formula & symmetry & system & functional & remark & ionization energy [eV] \\
\hline
Cs2LaNdSe4 & P2/m & (2 1 0) surface plane, from the bulk band edges & ML-HSE06 & 4f levels left out & 4.92 \\
Zn2CdHgS4 & P2_1 & (1 0 -1) surface plane, from the bulk band edges & ML-HSE06 & - & 6.53 \\
Zn5In2Se4S4 & C222 & (1 3 1) surface plane, from the bulk band edges & ML-HSE06 & - & 6.44 \\
Ca2HfO4 & P-62m & (10-10) surface plane, from the bulk band edges & ML-HSE06 & - & 6.50 \\
RbCl2 & I4_1/a & (1 1 2) surface plane, from the bulk band edges & ML-r2SCAN+rVV10 & - & 6.80 \\
BeGaAlGeN4 & Pc & (0 1 0) surface plane, from the bulk band edges & ML-r2SCAN & - & 6.17 \\
Bi2Te3 & P2_1/m & (1 0 -1) surface plane, from the bulk band edges & ML-r2SCAN+rVV10 & - & 5.18 \\
InP & P6_3mc & (10-10) surface plane, from the bulk band edges & ML-HSE06 & - & 5.53 \\